According to ML-r2SCAN meta-GGA, rhombohedral B2 Ge1 Mg1 O6 [No. 148] has a bulk modulus of 170 GPa.
According to ML-r2SCAN+rVV10, amorphous C65B27Hf8 at 3.052 g/cm³ (remark: a learned potential made the glass) has a formation energy of 0.41 eV/atom.
According to ML-r2SCAN and r2SCAN+rVV10, monoclinic Ge1 Ni1 S3 [No. 12] has a static dielectric constant of 8.3.
At the ML-r2SCAN+rVV10 with HSE06 band edges level, α-In₂Se₃ monolayer (octahedral In down) in contact with Ru(11-20) (remark: this method failed a lab check) shows an electron barrier of -0.05 eV.
At the ML-r2SCAN meta-GGA level, a-Zr₀.₈La₀.₂O₁.₁₇₈N₀.₄₈₁ (remark: a learned potential made the glass) shows a static dielectric constant of 27.2.
At the ML-r2SCAN+rVV10 level, K2MgSiSe4 [I-42m] shows an electron effective mass of 0.48 m_e.
At the ML-r2SCAN+rVV10 level, orthorhombic PH₂₇C₂₅O₁₄ [No. 49] shows an electron effective mass of 8.5 m_e.
At the ML-r2SCAN+rVV10 with HSE06 band edges level, Ag(111) on a zinc blende-structured BN(110) substrate shows an electron barrier of 2.07 eV.
According to ML-r2SCAN meta-GGA, monoclinic Ca1 Mn1 Mo2 N4 [No. 13] has a hole mass of 1.37 m_e.
According to ML-r2SCAN+rVV10 with HSE06 band edges, the point defect Seᵢ in orthorhombic Hg1 Mg1 Se2 [No. 31] (remark: further charges may be stable) has a transition level above valence band (+1/0) of 0.40 eV.
According to ML-r2SCAN meta-GGA, cubic Mn1 Pb3 Se4 [No. 215] has a hole mass of 0.63 m_e.
At the ML-r2SCAN meta-GGA level, the neutral point defect V_O in tetragonal Ir1 Mo2 O6 [No. 136] (O-rich) shows a formation energy of 4.12 eV.